Predictions of a model fitted to DFT for materials that may not exist (not first-principles results)

With ML-r2SCAN+rVV10, we obtain for the (10-1) surface of Ac2MgThS6 in P21/c a VBM depth below vacuum of 5.78 eV. With ML-DFT-r2SCAN, we obtain for Br in Cu at 650 K a grain boundary segregation free energy of -1.13 eV.